Machine-learning estimates, not calculations

According to surrogate r2SCAN+rVV10, TaB2(10-12) (P6/mmm) with a Fe(110) (Im-3m) overlayer has a work of separation of 4 J/m^2.
According to surrogate r2SCAN+rVV10, Cmcm TiSi2(001) on Im-3m Li(100) has a work of separation of 1.75 J/m^2.
At the surrogate r2SCAN+rVV10 level, P6/mmm NbAu2(11-20) on Pm-3m ThRh3(100) shows a work of separation of 4.41 J/m^2.
At the surrogate r2SCAN+rVV10 level, Pm-3m PrCd(111) on P3221 SiO2(10-10) (remark: this method failed a lab check: work of separation) shows a work of separation of 2.97 J/m^2.
At the surrogate r2SCAN+rVV10 level, WS2(0001) (P63/mmc) with a TiRe(111) (Pm-3m) overlayer (remark: this method failed a lab check: work of separation) shows a work of separation of 1.55 J/m^2.
According to surrogate r2SCAN+rVV10, Im-3m Ta(111) on I-42d MgGeP2(001) (remark: this method failed a lab check: work of separation) has a work of separation of 3.88 J/m^2.
According to surrogate r2SCAN+rVV10, FeSe2(001) (Pnnm) with a TiSb2(112) (I4/mcm) overlayer (remark: this method failed a lab check: work of separation) has a work of separation of 1.99 J/m^2.
According to surrogate r2SCAN+rVV10, InSb(110) (F-43m) with a HfB12(110) (Fm-3m) overlayer (remark: this method failed a lab check: work of separation) has a work of separation of 1.62 J/m^2.
According to surrogate r2SCAN+rVV10, Pm-3m LaMg(100) on Fm-3m LaSb(100) has a work of separation of 1.25 J/m^2.
According to surrogate r2SCAN+rVV10, P-3m1 Ba5Ta4O15(0001) on F-43m BeS(111)B has a work of separation of 1.17 J/m^2.
According to surrogate r2SCAN+rVV10, HoMg(110) (Pm-3m) with a TiTc(110) (Pm-3m) overlayer has a work of separation of 3.09 J/m^2.
According to surrogate r2SCAN+rVV10, Cu(111) (Fm-3m) with a Mo(110) (Im-3m) overlayer has a work of separation of 4.15 J/m^2.
According to surrogate r2SCAN+rVV10, Fm-3m InTe(100) on Pnma LaYO3(100) (remark: this method failed a lab check: work of separation) has a work of separation of 0.74 J/m^2.
At the surrogate r2SCAN+rVV10 level, ZrOS(100) (P213) with a TlBr(110) (Pm-3m) overlayer shows a work of separation of 1.22 J/m^2.
At the surrogate r2SCAN+rVV10 level, Co2AlSi2(0001) (P-3m1) with a LaMg2(111) (Fd-3m) overlayer shows a work of separation of 2.95 J/m^2.
At the surrogate r2SCAN+rVV10 level, La2O3(0001) (P-3m1) with a Gd2BiO2(101) (I4/mmm) overlayer (remark: this method failed a lab check: work of separation) shows a work of separation of 1 J/m^2.
According to surrogate r2SCAN+rVV10, ThNiSn(100) (F-43m) with a HoTe(100) (Fm-3m) overlayer (remark: this method failed a lab check: work of separation) has a work of separation of 1.42 J/m^2.
At the surrogate r2SCAN+rVV10 level, the Ag(111)–HfSi2(101) interface (remark: this method has passed no lab check, and failed one on pairs that react) shows a work of separation of 2.05 J/m^2.
At the surrogate r2SCAN+rVV10 level, Zn2SnO4(001) (Imma) [spinel (100)] with a SrGa4(103) (I4/mmm) overlayer (remark: this method failed a lab check: work of separation) shows a work of separation of 1.52 J/m^2.
At the surrogate r2SCAN+rVV10 level, ScAlN2(100) (Pmc21) [wurtzite (11-20)] with a PdCu3(111) (Pm-3m) overlayer (remark: this method failed a lab check: work of separation) shows a work of separation of 1.95 J/m^2.
According to surrogate r2SCAN+rVV10, Ba3V2O8(01-12) (R-3m) with a SnO2(100) (P42/mnm) overlayer has a work of separation of 1.05 J/m^2.
At the surrogate r2SCAN+rVV10 level, the Au(001)–Mo2C(111) interface (remark: this method has passed no lab check, and failed one on pairs that react) shows a work of separation of 2.99 J/m^2.
At the surrogate r2SCAN+rVV10 level, LaSeF(10-10) (P63/mmc) with a LaS(100) (Fm-3m) overlayer (remark: this method failed a lab check: work of separation) shows a work of separation of 1.01 J/m^2.
According to surrogate r2SCAN+rVV10, BaF2(111) (Fm-3m) with a Zr5Te4(100) (I4/m) overlayer (remark: this method failed a lab check: work of separation) has a work of separation of 0.5 J/m^2.